Estimates, from a fitted model

Columns: ML-estimated energy of formation [eV/at.]; ML-estimated volume per atom [Å^3]; ML-estimated thermal conductivity [W/(cm K)]
Eu₃Si₄ [P4₂/mnm]: -0.67 23.7 0.0230
DySbO₄: -2.69 12.74 0.056
MgH₈Br₂O₄: -1.25 11.96 0.0150
La₅Co₄ [Pnma]: -0.12 24.8 0.0110
Sr(HO)₂ [P3̄m1]: -2.01 12.00 0.085
Ru₀.₉₄Y₀.₀₆S₁.₉₅ [Pa3̄]: -0.74 14.94 0.144
RbPd: -0.02 32.7 0.181
Na₂TeH₂O₅: -1.47 11.35 0.0179
Bi4BrF3O4: -1.73 16.14 0.0094
Sc(HO)₃ [P6₃/m]: -2.07 8.77 0.0434
Cl6NaRb2Re [Fm-3m]: -1.71 27.7 0.0076
CaO₂: -2.26 12.15 0.055
Ge₄Cu₁₅: -0.03 12.44 0.54
Rh0.08Cr0.92O2: -1.99 9.66 0.084
Sr5Pb4: -0.60 36.4 0.0199
NbSiSe: -0.80 17.67 0.139